Estimated by a model fitted to DFT

Pm-3m VIr3(110) on Fm-3m Pd(100) | ML-predicted r2SCAN+rVV10 | work of separation: 5.03 J/m²
TaN (101̄1) [P6̄m2]/B₆As (011̄2) junction | ML-predicted r2SCAN+rVV10 (remark: this method failed a lab check: work of separation) | work of separation: 3.42 J/m²
RuO₂ (100)/Pd₂B (110) junction | ML-predicted r2SCAN+rVV10 | work of separation: 1.96 J/m²
GaF₃ (011̄2)/t-HfO₂ (001) junction | ML-predicted r2SCAN+rVV10 | work of separation: 2.04 J/m²
Ti (101̄0)/AgAlTe₂ (110) junction | ML-predicted r2SCAN+rVV10 (remark: this method failed a lab check: work of separation) | work of separation: 2.34 J/m²
Ni(111) on B-ended ScB2(11−21) (aluminium diboride structure) | ML-predicted r2SCAN+rVV10 (remark: this method has passed no lab check, and failed one on pairs that react) | work of separation: 4.97 J/m²
BaHCl (001)/Ba₂ZrO₄ (001) junction | ML-predicted r2SCAN+rVV10 | work of separation: 0.45 J/m²
Mg₃Sb₂ (101̄1)/Bi₂TeO₆ (110) junction | ML-predicted r2SCAN+rVV10 | work of separation: 1.65 J/m²
Fd-3m LiGa(110) on Pm-3m Ni3Si(110) | ML-predicted r2SCAN+rVV10 | work of separation: 3.45 J/m²
Co₂FeAl (111)/NbSe₃ (101̄) junction | ML-predicted r2SCAN+rVV10 | work of separation: 1.79 J/m²
PtF₄ (010)/CdTe (111)B junction | ML-predicted r2SCAN+rVV10 | work of separation: 1.06 J/m²
FeSi (110)/HfS₃ (001) junction | ML-predicted r2SCAN+rVV10 | work of separation: 0.97 J/m²
LuPd (111)/Si₂CN₄ (100) junction | ML-predicted r2SCAN+rVV10 (remark: this method failed a lab check: work of separation) | work of separation: 1.87 J/m²
V-ended VB₂ (0001) (aluminium diboride structure) covered by Mo (110) | ML-predicted r2SCAN+rVV10 (remark: this method has passed no lab check, and failed one on pairs that react) | work of separation: 6.13 J/m²
CoB (110)/ScPd₃ (100) junction | ML-predicted r2SCAN+rVV10 | work of separation: 3.99 J/m²
CuAl (101̄)/Ar (100) junction | ML-predicted r2SCAN+rVV10 (remark: this method failed a lab check: work of separation) | work of separation: 0.18 J/m²
R-3m Bi2Te2Se(0001) on Fm-3m Li2O(111) | ML-predicted r2SCAN+rVV10 | work of separation: 0.27 J/m²
Li₂SiO₃ (100) (lithium metasilicate structure) covered by Mo (110) | ML-predicted r2SCAN+rVV10 (remark: this method failed a lab check: a work of adhesion's change between two substrates) | work of separation: 0.7 J/m²
P63/mmc Tc(10-11) on P-62m CaAgAs(10-10) | ML-predicted r2SCAN+rVV10 (remark: this method failed a lab check: work of separation) | work of separation: 2.77 J/m²
Au (111)/Sm₂O₂Te (101) junction | ML-predicted r2SCAN+rVV10 (remark: this method failed a lab check: work of separation) | work of separation: 1.03 J/m²
Cr₂AlC (0001)/body-centered cubic W (111) junction | ML-predicted r2SCAN+rVV10 | work of separation: 4.93 J/m²
hexagonal YSi₂ (112̄0)/Mn₂Au (110) junction | ML-predicted r2SCAN+rVV10 | work of separation: 2.2 J/m²
BaTiF₆ (101̄0)/LiC (011) junction | ML-predicted r2SCAN+rVV10 | work of separation: 0.34 J/m²
CaCN₂ (011̄2)/ZnSe₂ (110) junction | ML-predicted r2SCAN+rVV10 | work of separation: 0.47 J/m²
Na₂S₅ (110)/SiGe (110) junction | ML-predicted r2SCAN+rVV10 | work of separation: 1.09 J/m²
ZrIr₃ (111)/BaAgSb (0001) junction | ML-predicted r2SCAN+rVV10 (remark: this method failed a lab check: work of separation) | work of separation: 0.91 J/m²
Fm-3m Ag(100) on Pbcn AlTaO4(010) | ML-predicted r2SCAN+rVV10 (remark: this method failed a lab check: work of separation) | work of separation: 0.78 J/m²
CoPt (100)/CuGaTe₂ (110) junction | ML-predicted r2SCAN+rVV10 (remark: this method failed a lab check: work of separation) | work of separation: 1.96 J/m²
Pt (100)/TaO₂ (110) junction | ML-predicted r2SCAN+rVV10 | work of separation: 2.36 J/m²
RuAl (110)/Zr₂Se (100) junction | ML-predicted r2SCAN+rVV10 | work of separation: 2.6 J/m²
KHoS₂ (101̄4)/Bi₂GeO₅ (110) junction | ML-predicted r2SCAN+rVV10 | work of separation: 0.75 J/m²
ZnTe (110)/LaGaO₃ (100) junction | ML-predicted r2SCAN+rVV10 | work of separation: 0.69 J/m²